Estimates, from a fitted model

For each compound: ML-estimated volume per atom [Å³]; ML-estimated thermal conductivity [W/(m K)]; ML-estimated energy of formation [eV/atom]; ML-estimated hardness [GPa]; ML-estimated bulk modulus K [GPa]
Ag6Fe4F15 is 13.49, 1.37, -1.87, 1.62, 68
Nd₂MnS₆Ge₂O is 21.3, 1.30, -1.56, 3.42, 65
rhombohedral YAu₃Al₇ (R3̄c) is 17.66, 20.9, -0.50, 6.9, 110
Na₂Sc₃N₂₄ is 13.93, 3.17, 0.03, 2.15, 31.1
CsK2Ge17 is 24.1, 7.0, -0.09, 3.51, 49.8
NaLi₆TaO₆ is 9.58, 2.31, -2.43, 4.87, 92
tetragonal SrHo₂ZnO₅ (P4/mbm) is 13.15, 2.08, -3.29, 8.4, 137
CuP₂Ca₂O₈ is 13.00, 3.34, -2.76, 6.8, 74
CsRb(BrO₃)₂ is 19.32, 0.86, -0.77, 1.33, 17.1
Te₂CuS₂O₆F₆ is 14.60, 1.36, -1.60, 2.74, 22.5
Na₂LiGaH₆ is 10.68, 2.20, -0.20, 2.56, 23.9
orthorhombic PI₅ (Pbcm) is 41.4, 0.81, -0.08, 0.67, 8.9
Zn₃Sm₂TeO₅ is 15.53, 2.24, -2.46, 5.2, 106
Ca₃FeScSe₆ is 24.0, 1.11, -1.72, 2.66, 54
LuCuMo2O8 is 13.11, 2.07, -2.24, 5.5, 100
Ga₂LaSi₂ is 21.2, 29.3, -0.51, 4.93, 80
CsZr₂As₃O₁₂ is 16.12, 3.28, -2.38, 5.3, 55
orthorhombic Ba₂NiB₁₀ (Pbam) is 11.39, 18.7, -0.39, 24.2, 135
Ce₃BN is 21.3, 8.7, -0.85, 5.1, 74
CrO0.5S1.5F2 is 15.72, 1.91, -1.80, 3.35, 27.8
CoCd₇S₆I₅ is 28.1, 0.80, -0.68, 1.18, 30.0
SmGeClO₃ is 15.97, 2.91, -2.76, 4.47, 99